Estimates for ideal, clean interfaces

Q: What does estimated r²SCAN+rVV10 give for monoclinic TaSb2 (20-1) on a B1 MgO (100) substrate (remark: this method failed a lab check: work of separation)?
A: The ideal work of separation is 0.5 J/m².

Task: estimate the estimated r²SCAN+rVV10 result for P-3m1 Nd2O2Se(0001) on P63mc InN(10-10).
Answer: ideal work of separation 1.2 J/m²

Q: What does estimated r²SCAN+rVV10 give for Pm-3m ScPt3(111) on Fm-3m Co2MnGe(110)?
A: The ideal work of separation is 3.9 J/m².

Q: What does estimated r²SCAN+rVV10 give for B2 YbIn (100) on a B1 MgO (100) substrate (remark: this method failed a lab check: work of separation)?
A: The ideal work of separation is 0.6 J/m².

Task: estimate the estimated r²SCAN+rVV10 result for Fd-3m MgCu2(111) on R-3m CaCN2(11-20) (remark: this method failed a lab check: work of separation).
Answer: ideal work of separation 0.8 J/m²

Q: What does estimated r²SCAN+rVV10 give for rhombohedral Zr3O (10-11) on a tetragonal Nb3B2 (100) substrate?
A: The ideal work of separation is 4.1 J/m².

Q: What does estimated r²SCAN+rVV10 give for I4/mmm La2O2Te(103) on P63/mmc BaAgP(0001)?
A: The ideal work of separation is 0.5 J/m².

Q: What does estimated r²SCAN+rVV10 give for rock-salt NiO (100) on a cubic perovskite KMgH3 (110) substrate?
A: The ideal work of separation is 0.7 J/m².

Task: estimate the estimated r²SCAN+rVV10 result for Ca(001) on BaO(001) (rock salt structure) (remark: this method failed a lab check: a work of adhesion's change between two substrates).
Answer: ideal work of separation 0.9 J/m²

Task: estimate the estimated r²SCAN+rVV10 result for trigonal Ti2O (01-11) on a TiSi2 (111) [Fddd] substrate.
Answer: ideal work of separation 2.8 J/m²

Task: estimate the estimated r²SCAN+rVV10 result for body-centered cubic Mo (100) on a monoclinic NbAs2 (10-1) substrate.
Answer: ideal work of separation 3.4 J/m²

Task: estimate the estimated r²SCAN+rVV10 result for MoN (10−10) covered by CuAu (101) (remark: this method has passed no lab check, and failed one on pairs that react).
Answer: ideal work of separation 2.2 J/m²

Task: estimate the estimated r²SCAN+rVV10 result for tetragonal CuAu (001) on a CsCl-type TiTc (110) substrate.
Answer: ideal work of separation 3.9 J/m²

Q: What does estimated r²SCAN+rVV10 give for Ag(111) on La2SiO5(100) (X1 oxyorthosilicate structure) (remark: this method failed a lab check: a work of adhesion's change between two substrates)?
A: The ideal work of separation is 0.8 J/m².

Task: estimate the estimated r²SCAN+rVV10 result for face-centered cubic Rh (111) on a hexagonal ZnS (0001)A [4H polytype] substrate (remark: this method failed a lab check: work of separation).
Answer: ideal work of separation 1.8 J/m²

Task: estimate the estimated r²SCAN+rVV10 result for cubic Laves phase MgCu2 (111) on a CrB-type NiB (010) substrate.
Answer: ideal work of separation 3 J/m²

Q: What does estimated r²SCAN+rVV10 give for P-3m1 Ta2C(10-10) on P21/c Ba2Bi2O5(100) (remark: this method failed a lab check: work of separation)?
A: The ideal work of separation is 2.2 J/m².

Q: What does estimated r²SCAN+rVV10 give for rhombohedral Sb (0001) on a body-centered cubic Ta (100) substrate?
A: The ideal work of separation is 2.6 J/m².

Task: estimate the estimated r²SCAN+rVV10 result for cubic NiMnSb (100) on a cubic FeNi3 (110) substrate.
Answer: ideal work of separation 3.7 J/m²

Task: estimate the estimated r²SCAN+rVV10 result for cubic LaPt2 (110) on a hexagonal Hf (0001) substrate.
Answer: ideal work of separation 4.2 J/m²

Task: estimate the estimated r²SCAN+rVV10 result for tetragonal TaRu (101) on a hexagonal close-packed Os (10-10) substrate.
Answer: ideal work of separation 6 J/m²

Task: estimate the estimated r²SCAN+rVV10 result for Fm-3m NbC(100) on Pm-3m Ti3AlC(100).
Answer: ideal work of separation 2.8 J/m²

Task: estimate the estimated r²SCAN+rVV10 result for I4/mcm CuAl2(110) on P6/mmm LaGa2(0001).
Answer: ideal work of separation 2.3 J/m²

Task: estimate the estimated r²SCAN+rVV10 result for hexagonal Ti (0001) on a cubic Pd13Te3 (111) substrate.
Answer: ideal work of separation 4.6 J/m²